Estimates, from a fitted model

For each compound: ML-estimated fundamental gap [electron volts]; ML-estimated volume per atom [Å³]; ML-estimated indentation hardness [GPa]
GeSeS | 2.55 26.3 1.4
Cs0.98Tl0.02RbSi2Se8 | 2.19 30.9 1.1
SrRb2Ta2O7 | 3.82 15.13 6.4
CaCo0.7Fe0.3SeO | 1.63 17.81 3.5
Ho2MnCo0.01Ni0.99O6 | 1.65 10.83 12
NH4SeH | 4.18 11.35 1.0
CuGa0.48In0.52Te2 | 1.13 28.2 2.2
Te1.86Bi2Se1.14 | 0.26 32.0 1.1